Read every value below as a machine-learned estimate of what the stated method would give, not as a calculation or measurement. Some random noise has been added.

Going by estimated r2SCAN, the segregation energy per atom (most stable interface position minus a position inside the semiconductor) for the As-on-Si substitution at the interface of Si(110) with an overlayer of VSi2 (CrSi2 type) (remark: an idealized interface) should be -0.8 eV.
System: the nearest-neighbour pair of As on the S sublattice and an extra Nb atom on the monolayer in monolayer MoS2 (remark: all defects neutral); functional: estimated HSE06; defect-pair binding energy: about 0.6 eV.
Checked the estimated HSE06 complex binding energy (sum of the two neutral formation energies minus that of the neutral pair) for the first-neighbour pair formed by one Hf atom in an interstitial position and the O interstitial in Si (Fd-3m) and got 0.4 eV.
We report the estimated HSE06 neutral-pair binding energy (positive when the pair is more stable than its separate neutral parts) for the 1NN complex of Bi occupying one O site with one In atom in place of a host Ti atom in TiO2 (P42/mnm) as 1.93 eV.
The estimated HSE06 data give the interstitial binding energy (relative to the existing neutral cluster and a distant neutral interstitial, positive if bound) for an interstitial Nb atom trapped by a monovacancy with four Ga substituted in its first shell in silicon as 1.43 eV.
The value we adopt for the estimated HSE06 binding energy (cost of moving the two defects far apart, all species neutral) of the Zn interstitial immediately neighbouring one Cr atom in an interstitial position in BAs (F-43m) is 0.5 eV.
